Predictions of a model fitted to DFT for known or invented materials (not simulated directly)

* SrxPb1−xTiO3 (x = 0.5)/BiAlO3 interface on NaTa0.25Nb0.75O3(001): an ML model of a dielectric-dependent hybrid+SOC (remark: this method failed a lab check) barrier height for holes going from the first layer to the second layer 0.59 eV
* HfGa3 on ZnO(000-1): ML-r2SCAN with HSE06 band edges (remark: this method failed a lab check) barrier height ΦBn 0.07 eV
* gallium nitride (000-1) with a La2Sb overlayer: ML-DFT-r2SCAN interface energy 0.35 J/m2
* In0.625Ga0.375Sb/In0.375Al0.625As on InP(001): ML-HSE06+SOC (remark: this method failed a lab check) barrier height for holes going from the first layer to the second layer 1.36 eV
* lithium hexatitanate (C2/m, monoclinic), hydrogen interstitial, at the chemical potential limit most favorable to the defect: ML-r2SCAN with HSE06 band edges (remark: further charges may be stable) formation energy with the Fermi level at midgap -0.22 eV
* LiCaAs (Pnma), interstitial As: ML-DFT-HSE06 (remark: further charges may be stable) (0/−1) level relative to the valence band maximum 0.73 eV
* Mn3Ca2O8 (I-4): ML-r2SCAN+U hole mass 9.5 m₀
* TiTaNb2 (F-43m, cubic): ML-DFT-r2SCAN plasma energy ħω_p 6.98 eV
* Y2Co3Al9 (Cmcm, orthorhombic): ML-DFT-r2SCAN formation enthalpy -0.54 eV/atom
* TlCaScCl6 (P-31c, trigonal): ML-DFT-HSE06 estimated band-gap energy 4.54 eV
* AgBiPdS3 (P212121, orthorhombic), substitutional lead on the bismuth site: ML-DFT-r2SCAN (remark: further charges may be stable) (0/−1) level relative to the valence band maximum 0.09 eV
* MoSb2O8 (P-1): ML-DD-r2SCANH with spin-orbit coupling estimated band-gap energy 3.74 eV
* amorphous SiO2–HfO2 dielectric stack incorporating an interlayer of bismuth oxide: ML-DFT-r2SCAN (remark: a learned potential made the glass; this method failed a lab check; the HfO2 is largely crystalline) ΔVT -0.719 V
* SrAlScTe3(001) (Cmcm, orthorhombic): ML-r2SCAN+rVV10 surface energy σ 0.49 J/m2
* sodium lutetium sulfide (10-14) (R-3m)/Bi2GeO5(100) (Cmc21), fit 2: ML-r2SCAN+rVV10 with HSE06 band edges barrier height for holes going from the film to the substrate 1.62 eV
* tantalum diboride (10-11) (P6/mmm) deposited on tungsten diphosphide (021) (Cmc21), fit 2: ML-r2SCAN+rVV10 (remark: this method failed a lab check) work per unit area to separate the interface into two free surfaces 2.07 J/m2